Surrogate-model predictions for possibly hypothetical materials (not simulated directly).

When a ZrNi3/In2AsP(001) Schottky junction is calculated with ML-r2SCAN, the interface energy is 0.45 J/m².
When a-Sr0.79Sn0.13Al0.08O0.622N0.365 is calculated with ML-r2SCAN+rVV10 (remark: a learned potential made the glass), the formation energy is -2.07 eV/atom.
We ran an ML model of the study of adsorption in HSE06 (starting from r2SCAN's structures) on a (0001) slab of SrCa3SnGe (R-3m, no. 166) and found that its adsorption energy of F by HSE06 is -1.83 eV.
When a-Si0.57Ta0.37Ti0.06O1.616N0.379 is calculated with an ML model of a learned potential, the density is 4.35 g/cm³.
When a (150) slab of CaYIr2Al (Imm2, no. 44) is calculated with ML-RPBE, the adsorption energy of OOH by RPBE is 1.77 eV.
When a-Ga5Si5Sb6S84 is calculated with ML-r2SCAN+D3 (remark: a learned potential made the glass), the predicted gap without tail states is 1.87 eV.
When a-Si10Sb19Te39Se32 is calculated with ML-r2SCAN+D3 (remark: a learned potential made the glass), the formation energy is -0.11 eV/atom.
We ran ML-PBEsol on Li2Ti2ZnCl2 (P2221, no. 17) and found that its predicted band gap is 0.00 eV.
We ran ML-r2SCAN+rVV10 on the (10-14) surface of NbRuTe (R-3m) and found that its work function is 4.40 eV.
When NASICON-type AgHf2(PO4)3 is calculated with ML-r2SCAN, the hole mass is 5.6 m_e.
When MgGa2Sn2 (P4/mbm, no. 127) is calculated with ML-r2SCAN, the formation energy is 0.11 eV per atom.
We ran ML-r2SCAN+rVV10 on the chalcopyrite-type ZnSnSb2(110)/rhombohedral MgAl2Se4(0001) interface (remark: this method failed a lab check) and found that its work of separation is 0.18 J/m².
We ran ML-r2SCAN on a (101) slab of TaWN2 (Pnma, no. 62) and found that its work function is 4.19 eV.
We ran ML-r2SCAN on Na5SbO5 (C2/m) and found that its formation energy is -1.70 eV per atom.
When the In0.1875Ga0.8125As0.5P0.5/ZnSeTe (25% Te) interface, strained to InP (001) is calculated with ML-HSE06 with spin–orbit coupling (remark: this method failed a lab check), the electron barrier from the first layer into the second is 0.32 eV.
We ran ML-r2SCAN on CaFe5Si3 (R3m, no. 160) and found that its plasma frequency is 3.22 eV.
When Cd4AsTe2I (Pmn21, no. 31) (temperature: 300) is calculated with ML-r2SCAN+rVV10, the mean lattice thermal conductivity with one isotope of each element at 300 K by the Boltzmann equation in r2SCAN is 0.97 W/(m K).
We ran ML-r2SCAN on Pd6La (R-3m, no. 166) and found that its formation energy is -0.50 eV per atom.
We ran ML-HSE06 with spin–orbit coupling on the InPSb (62.5% Sb)/InGaSb (87.5% In) interface, strained to InSb (110) (remark: this method failed a lab check) and found that its electron barrier from the first layer into the second is 0.34 eV.
We ran an ML model of a dielectric-dependent hybrid with spin–orbit coupling on KNbO3/Sr0.5Pb0.5HfO3 on Sr0.5Pb0.5ZrO3(001) (remark: this method failed a lab check) and found that its electron barrier from the first layer into the second is 2.03 eV.
We ran an ML model of a dielectric-dependent hybrid with spin–orbit coupling on the NaTa0.25Nb0.75O3/La0.5Bi0.5ScO3 interface, strained to KTa0.25Nb0.75O3 (001) (remark: this method failed a lab check) and found that its hole barrier from the first layer into the second is -0.70 eV.
We ran ML-r2SCAN+rVV10 on S in dilute solid solution in Y (R-3m, no. 166) and found that its heat of solution from its element is -2.66 eV.
When HgCd5S6 (C2/m, no. 12) is calculated with ML-HSE06 with spin–orbit coupling, the mean electron effective mass is 0.167 electron masses.
We ran ML-r2SCAN+U on RbBaCoF6 (Imma, no. 74) and found that its hole mass is 12.6 m_e.